formula & functional & remark & electron Schottky barrier [eV] \\
\hline
Pnma Ni2Si(001) on Cm AlGa3N4(010) [wurtzite (11-20)] & ML-r²SCAN+rVV10 with HSE06 band edges & this method failed a lab check & 1.49 \\
Ni$_3$Sn$_4$(20$\bar{1}$) [C2/m]/LiTa$_3$O$_8$(110) [C2/c] & ML-r²SCAN+rVV10 with HSE06 band edges & this method failed a lab check & 0.51 \\
Pm-3m HoTl(110) on F-43m ScAuSn(100) & ML-r²SCAN+rVV10 with HSE06 band edges & this method failed a lab check; 4f levels left out & 0.21 \\
molybdenum(100) [Im$\bar{3}$m]/aluminum arsenate (0001) [P3$_1$21] & ML-r²SCAN+rVV10 with HSE06 band edges & this method failed a lab check & 1.01 \\
NbGa$_3$(112) [I4/mmm]/lanthanum copper oxyselenide (100) [P4/nmm] & ML-r²SCAN+rVV10 with HSE06 band edges & this method failed a lab check & 1.54 \\
F-43m NiMnSb(100) on C2/c Ba2ZnO3(010) & ML-r²SCAN+rVV10 with HSE06 band edges & this method failed a lab check & 2.24 \\
TaRu(101) [P4/mmm]/sodium telluride (111) [Fm$\bar{3}$m] & ML-r²SCAN+rVV10 with HSE06 band edges & this method failed a lab check & 0.21 \\
molybdenum(110) [Im$\bar{3}$m]/bismuth oxyselenide (112) [I4/mmm] & ML-r²SCAN+rVV10 with HSE06 band edges & this method failed a lab check & -0.59 \\
niobium phosphide (001) [I4$_1$md]/rubidium iodide (100) [Fm$\bar{3}$m] & ML-r²SCAN+rVV10 with HSE06 band edges & this method failed a lab check & 0.56 \\
P63/mmc Zr(0001) on P63/mmc InSe(0001) & ML-r²SCAN+rVV10 with HSE06 band edges & this method failed a lab check & 0.72 \\
vanadium diboride (10$\bar{1}$1) [P6/mmm]/molybdenum disulfide (0001) [P6$_3$/mmc] & ML-r²SCAN+rVV10 with HSE06 band edges & this method failed a lab check & 0.43 \\
HfMo$_2$(111) [Fd$\bar{3}$m]/tin dioxide (101) [P4$_2$/mnm] & ML-r²SCAN+rVV10 with HSE06 band edges & this method failed a lab check & -0.37 \\
Pm-3m TmMg(100) on Fm-3m MgSe(100) & ML-r²SCAN+rVV10 with HSE06 band edges & this method failed a lab check; 4f levels left out & -0.07 \\
MgAg(110) [Pm$\bar{3}$m]/indium(I) iodide (111) [Cmcm] & ML-r²SCAN+rVV10 with HSE06 band edges & this method failed a lab check & 0.59 \\
VNi$_3$(001) [I4/mmm]/alumina(100) [C2/m] & ML-r²SCAN+rVV10 with HSE06 band edges & this method failed a lab check & 1.81 \\
molybdenum disilicide (101) [I4/mmm]/sodium bromide (100) [Fm$\bar{3}$m] & ML-r²SCAN+rVV10 with HSE06 band edges & this method failed a lab check & 2.75 \\
yttrium phosphide (100) [Fm$\bar{3}$m]/lanthanum aluminate (110) [Pm$\bar{3}$m] & ML-r²SCAN+rVV10 with HSE06 band edges & this method failed a lab check & 1.06 \\
Zr$_3$O(0001) [R$\bar{3}$c]/scandium fluoride (110) [Pm$\bar{3}$m] & ML-r²SCAN+rVV10 with HSE06 band edges & this method failed a lab check & 1.76 \\
P63/mmc Ti2InN(0001) on R3m InGaZnO4(11-20) & ML-r²SCAN+rVV10 with HSE06 band edges & this method failed a lab check & -0.20 \\
TmMg(110) [Pm$\bar{3}$m]/calcium metaniobate (010) [Pbcn] & ML-r²SCAN+rVV10 with HSE06 band edges & this method failed a lab check; 4f levels left out & 0.68 \\
NdMg$_2$(100) [Fd$\bar{3}$m]/alumina(100) [C2/m] & ML-r²SCAN+rVV10 with HSE06 band edges & this method failed a lab check; 4f levels left out & 1.37 \\
Fm-3m Pt(111) on I4/mmm Ba2HfS4(001) & ML-r²SCAN+rVV10 with HSE06 band edges & this method failed a lab check & -0.32 \\
indium(110) [I4/mmm]/ErAuSn(100) [F$\bar{4}$3m] & ML-r²SCAN+rVV10 with HSE06 band edges & this method failed a lab check; 4f levels left out & 0.06 \\
hafnium tritelluride (001) [P2$_1$/m]/ruthenium diarsenide (010) [Pnnm] & ML-r²SCAN+rVV10 with HSE06 band edges & this method failed a lab check & 0.19 \\